Surrogate-model predictions

Zr (0001) on top of PdSi (111); surrogate r2SCAN+rVV10 (remark: this method has passed no lab check, and failed one on pairs that react); work of separation: 3.9 J m⁻²
NiAl(110) on TaB(101) (CrB structure); surrogate r2SCAN+rVV10 (remark: this method has passed no lab check, and failed one on pairs that react); work of separation: 3.5 J m⁻²